Learned estimates of DFT results (not simulated directly)

| compound | method | remark | electron barrier [eV] |
|---|---|---|---|
| rhombohedral Bi(0001) contact on cubic BN(110) | ML-r²SCAN+rVV10 with HSE06 band edges | this method failed a lab check | 2.0 |
| tetragonal Hf$_2$Ge(101) contact on hexagonal ZnO(10$\bar{1}$0) | ML-r²SCAN+rVV10 with HSE06 band edges | this method failed a lab check | -0.2 |
| cubic ScB$_{12}$(110) contact on TiO$_2$(112) (I4$_1$/amd) | ML-r²SCAN+rVV10 with HSE06 band edges | this method failed a lab check | 0.2 |
| α-Al(111) contact on rhombohedral B$_6$P(10$\bar{1}$1) | ML-r²SCAN+rVV10 with HSE06 band edges | this method failed a lab check | 1.4 |
| P4/mmm TiAl(001) on P42/ncm AuI(001) | ML-r²SCAN+rVV10 with HSE06 band edges | this method failed a lab check | 1.6 |
| cubic TiW(111) [bcc (111)] contact on tetragonal BaZrN$_2$(001) | ML-r²SCAN+rVV10 with HSE06 band edges | this method failed a lab check | 0.0 |
| orthorhombic Nb$_2$B$_3$(010) contact on cubic CaS(100), coincidence cell 2 | ML-r²SCAN+rVV10 with HSE06 band edges | this method failed a lab check | 0.4 |
| β-MoTe$_2$(001) contact on orthorhombic AgCuS(010) | ML-r²SCAN+rVV10 with HSE06 band edges | this method failed a lab check | 0.4 |
| cubic LaS(100) contact on cubic RbF(100) | ML-r²SCAN+rVV10 with HSE06 band edges | this method failed a lab check | 0.2 |
| I4/mmm MoSi2(001) on Fm-3m ScN(100) | ML-r²SCAN+rVV10 with HSE06 band edges | this method failed a lab check | 0.0 |
| fcc Cu(110) contact on trirutile MgTa$_2$O$_6$(101) | ML-r²SCAN+rVV10 with HSE06 band edges | this method failed a lab check | 0.7 |
| tetragonal ZrH$_2$(101) contact on tetragonal InGaAs$_2$(100) [zincblende (110)] | ML-r²SCAN+rVV10 with HSE06 band edges | this method failed a lab check | -0.1 |
| cubic LaRh$_2$(110) contact on cubic ScAuSn(100) | ML-r²SCAN+rVV10 with HSE06 band edges | this method failed a lab check | 0.3 |
| Pm-3m SrTl(110) on P-4m2 Ga2AsP(001) [zincblende (100)] | ML-r²SCAN+rVV10 with HSE06 band edges | this method failed a lab check | 1.0 |
| hexagonal Tm(10$\bar{1}$0) contact on tetragonal AlInAs$_2$(001) [zincblende (100)] | ML-r²SCAN+rVV10 with HSE06 band edges | this method failed a lab check; 4f levels left out | 0.5 |
| tetragonal CuAu(001) contact on orthorhombic FeP$_2$(010) | ML-r²SCAN+rVV10 with HSE06 band edges | this method failed a lab check | 0.4 |
| MAX-phase Zr$_2$InN(10$\bar{1}$0) contact on cubic Ca$_3$BiN(100) | ML-r²SCAN+rVV10 with HSE06 band edges | this method failed a lab check | 0.7 |
| fcc Co(110) contact on rhombohedral BaTe(11$\bar{2}$0) | ML-r²SCAN+rVV10 with HSE06 band edges | this method failed a lab check | 0.4 |
| MAX-phase Ti$_2$GaN(0001) contact on orthorhombic AlInN$_2$(100) [wurtzite (11-20)] | ML-r²SCAN+rVV10 with HSE06 band edges | this method failed a lab check | 0.2 |
| Pnma SrNbO3(010) on R-3c Al2O3(0001), fit 2 | ML-r²SCAN+rVV10 with HSE06 band edges | this method failed a lab check | 3.2 |
| L12 Ni$_3$Si(110) contact on tetragonal InGaAs$_2$(100) [zincblende (110)] | ML-r²SCAN+rVV10 with HSE06 band edges | this method failed a lab check | 0.1 |
| cubic NiAl(110) contact on tetragonal CaO$_2$(001) | ML-r²SCAN+rVV10 with HSE06 band edges | this method failed a lab check | 3.3 |
| Fm-3m Co2MnSi(110) on F-43m AlP(110) | ML-r²SCAN+rVV10 with HSE06 band edges | this method failed a lab check | 0.4 |
| face-centered cubic Ag(110) contact on rhombohedral YOF(0001) | ML-r²SCAN+rVV10 with HSE06 band edges | this method failed a lab check | 2.7 |
| orthorhombic TiSi(001) contact on cubic antiperovskite Ca$_3$PN(110) | ML-r²SCAN+rVV10 with HSE06 band edges | this method failed a lab check | 1.0 |
| hexagonal HfB$_2$(10$\bar{1}$1) contact on tetragonal WO$_3$(001) | ML-r²SCAN+rVV10 with HSE06 band edges | this method failed a lab check | -0.8 |
| cubic YB$_6$(110) contact on orthorhombic SiSe$_2$(010) | ML-r²SCAN+rVV10 with HSE06 band edges | this method failed a lab check | 0.5 |
| cubic TiN(100) contact on InSe(0001) (P$\bar{6}$m2), coincidence cell 2 | ML-r²SCAN+rVV10 with HSE06 band edges | this method failed a lab check | -0.4 |
| trigonal NiTe$_2$(0001) contact on tetragonal CdSnP$_2$(110) | ML-r²SCAN+rVV10 with HSE06 band edges | this method failed a lab check | 0.4 |
| P63/mmc Ti2GaC(0001) on Cmcm InBr(010) | ML-r²SCAN+rVV10 with HSE06 band edges | this method failed a lab check | 0.5 |
| tetragonal MnAl(101) contact on orthorhombic Ca$_2$SnO$_4$(010) | ML-r²SCAN+rVV10 with HSE06 band edges | this method failed a lab check | 0.9 |
| pyrochlore Bi$_2$Ir$_2$O$_7$(111) contact on orthorhombic SrV$_2$O$_6$(001) | ML-r²SCAN+rVV10 with HSE06 band edges | this method failed a lab check | 0.9 |